Machine-learning estimates, not calculations

We ran ML-r2SCAN+rVV10 on the hexagonal YGa2(11-20)/hexagonal Co(10-10) interface and found that its work of separation is 3.21 J m⁻².
When I-4 Cu2ZnSnSe4(100) on Fd-3m ZnCr2O4(100) is calculated with ML-r2SCAN+rVV10, the work of separation is 1.74 J m⁻².
We ran ML-r2SCAN+rVV10 on the ferroelectric orthorhombic ZrO2(100)/vacancy-ordered double perovskite Cs2ZrCl6(100) interface and found that its work of separation is 0.27 J m⁻².
When Ta(110) on NiSi(210) (MnP structure) is calculated with ML-r2SCAN+rVV10 (remark: this method has passed no lab check, and failed one on pairs that react), the work of separation is 4.24 J m⁻².
When the tetragonal CuInS2(110)/tetragonal Sr2TiO4(001) interface is calculated with ML-r2SCAN+rVV10, the work of separation is 0.82 J m⁻².
We ran ML-r2SCAN+rVV10 on the monoclinic NbSb2(10-1)/monoclinic TaTe2(20-1) interface and found that its work of separation is 0.47 J m⁻².
We ran ML-r2SCAN+rVV10 on Os(0001) on SnO2-ended BaSnO3(001) (cubic perovskite structure) (remark: this method failed a lab check: a work of adhesion's change between two substrates) and found that its work of separation is 2.29 J m⁻².
When the tetragonal HfSiS(001)/C15 MgCu2(111) interface is calculated with ML-r2SCAN+rVV10, the work of separation is 1.2 J m⁻².
We ran ML-r2SCAN+rVV10 on Fd-3m LaNi2(100) on Fd-3m Bi2Ru2O7(111) and found that its work of separation is 3.54 J m⁻².
When the TaN(10-10) (P-62m)/orthorhombic SrH2(011) interface is calculated with ML-r2SCAN+rVV10 (remark: this method failed a lab check: work of separation), the work of separation is 2.02 J m⁻².
When Au(001) on V-ended V2AlC(0001) (211 MAX structure) is calculated with ML-r2SCAN+rVV10 (remark: this method has passed no lab check, and failed one on pairs that react), the work of separation is 4.11 J m⁻².
We ran ML-r2SCAN+rVV10 on the L10 MnPt(101)/cubic Ca(100) interface and found that its work of separation is 2.29 J m⁻².
We ran ML-r2SCAN+rVV10 on the orthorhombic antiperovskite Sr3SiO(001)/orthorhombic Sr2SnS4(100) interface and found that its work of separation is 1.44 J m⁻².
We ran ML-r2SCAN+rVV10 on Cu(111) deposited on Sn-ended Ti2SnC(0001) (remark: this method has passed no lab check, and failed one on pairs that react) and found that its work of separation is 2.4 J m⁻².
We ran ML-r2SCAN+rVV10 on the rock-salt MgO(100)/rhombohedral ScBO3(10-14) interface and found that its work of separation is 0.76 J m⁻².
When the hexagonal Li3P(0001)/hexagonal CaAgAs(10-10) interface is calculated with ML-r2SCAN+rVV10, the work of separation is 1.37 J m⁻².